Task: estimate the ML-r²SCAN with hybrid band edges result for a-ZrO₁.₄₅N₀.₃₆ on top of single-layer WSe₂ (remark: a learned potential made the glass; this method failed a lab check).
Answer: barrier height for electrons going from WSe₂ to Zr₁O₁.₄₅N₀.₃₆ 0.91 eV

Task: estimate the ML-r²SCAN with hybrid band edges result for a-B₀.₆Sr₀.₄O₁.₁₁N₀.₁₂ on top of Si (remark: a learned potential made the glass; this method failed a lab check).
Answer: barrier height for electrons going from Si to B₀.₆Sr₀.₄O₁.₁₁N₀.₁₂ 1.95 eV

Q: What does ML-r²SCAN with hybrid band edges give for a-Sc₀.₆Y₀.₄O₁.₅ on top of 4H-SiC (remark: a learned potential made the glass; this method failed a lab check)?
A: The barrier height for electrons going from 4H-SiC to Sc₀.₆Y₀.₄O₁.₅ is 0.38 eV.

Q: What does ML-r²SCAN with hybrid band edges give for a-Dy₀.₈Si₀.₂O₁.₃₇P₀.₁₅ on top of GaN (remark: a learned potential made the glass; this method failed a lab check; 4f levels left out)?
A: The barrier height for electrons going from GaN to Dy₀.₈Si₀.₂O₁.₃₇P₀.₁₅ is 2.04 eV.